Approximate values: calculated results with some random noise added.

The entry for a nearest-neighbor V_O–N_O pair in anatase (TiO₂) (remark: N_O–v_O(+1) is lower with its parts further apart; a level of N_O–v_O may be missing) records the approximate HSE06 complex binding energy for neutral pair from neutral constituents (positive if bound) as 2.8 eV.
Approximate PBE0 ε(2-/3-) − E_v for a nearest-neighbor V_Mg–Li_Mg pair in magnesium oxide (MgO): 2.4 eV.
For an In₀.₁₂₅Al₀.₈₇₅N/Al₀.₇₅Ga₀.₂₅N heterostructure on a (0001) AlN substrate, the CBM of the second layer relative to the first layer at the approximate HSE06 + SOC level of theory is about 0.60 eV.
For the E_c − E_F at the interface for I-4 Ni3P(100) on Pnnm RuAs2(101) (remark: this method failed a lab check: a barrier's change between two metals on one substrate), the approximate r2SCAN+rVV10 with HSE06 band edges value is 0.66 eV.
Approximate r2SCAN+rVV10 work of separation for AlInP₂(112) [P4̄m2] [zincblende (110)] deposited on indium oxide (110) [Ia3̄]: about 1.12 J m⁻².
The entry for tungsten diselenide/platinum diselenide bilayer records the approximate r2SCAN+rVV10 with HSE06 band edges CBM of the top layer relative to the bottom layer as about 0.59 eV.
